Properties predicted by machine learning for materials that may not exist (not first-principles results):

Formula  Symmetry  Case  Functional  Remark  Result
β-Al0.25In0.25Ga1.5O3/β-In0.5Ga1.5O3 on β-Al0.5Ga1.5O3(001)  -  -  an ML model of a dielectric-dependent hybrid with spin–orbit coupling  this method failed a lab check  conduction band step from β-Al₀.₂₅In₀.₂₅Ga₁.₅O₃ to β-In₀.₅Ga₁.₅O₃ -0.38 eV
La4CuAl3O12  P-1  neutral O vacancy, O-rich  ML-r²SCAN  -  energy of formation 2.16 eV
MoAl₂  C2/m, monoclinic  (201̄) facet  ML-r²SCAN  -  work function Φ 4.50 eV
Cmcm V2B3(010) on I-42d MgGeAs2(001)  -  -  ML-r2SCAN+rVV10 with HSE06 band edges  this method failed a lab check  n-type SBH 0.93 eV